# ML estimates for real and hypothetical materials (not first-principles results)

With ML-r²SCAN, we obtain for a (20$\bar{1}$)-oriented CuPt$_{11}$Ge$_{24}$ surface [No. 10] an electron work function of 4.67 eV.
With ML-r²SCAN, we obtain for a (011)-oriented Al$_8$Pt$_2$V surface [No. 71] an electron work function of 4.18 eV.
With ML-r²SCAN, we obtain for a (10$\bar{1}$1)-oriented Ag$_3$F surface [No. 162] an electron work function of 4.91 eV.
With ML-r²SCAN, we obtain for a (102)-oriented Pt$_2$NiGaY$_2$Ca$_2$ surface [No. 99] an electron work function of 3.00 eV.